Neural-network predictions for real and hypothetical materials (not calculations):

ML-r2SCAN+rVV10 predicts that the (10-11) facet of ZrSi2S2 (R-3, #148) has a work function of 4.9 eV.